Estimates, from a fitted model

For each compound: ML-estimated total thermal conductivity [W/(m K)]; ML-estimated ΔH_f [eV/atom]; ML-estimated melting point T_m [K]
CsYSe₂, 1.79 -2.0 1715
MnLaSbS2O2, 1.46 -2.0 1372
RhAsTe0.9P0.1, 7.3 -0.54 1457
CaGeS₃, 1.69 -1.3 1137
KAlGeO₄, 3.06 -2.6 1519
ZnAsS3, 1.55 -0.43 834
Sr₂SSe (R-3m), 5.7 -2.4 2261
ZrHg₃O₂H₆, 1.46 -0.54 554
BaLaTe3Tl (Cmcm), 0.70 -1.5 1368
Mg₂Ge₀.₁₈Si₀.₈₂, 4.19 -0.25 1333
NdAgBi₂, 26.0 -0.63 1241
As₄Mo₃, 6.7 -0.31 1680
La3AlPtSe7, 0.77 -1.7 1558
YTlS₂, 1.46 -1.7 1578
Cs0.5K0.5Br, 1.22 -2.1 908
HfAgNi, 24.7 -0.32 1571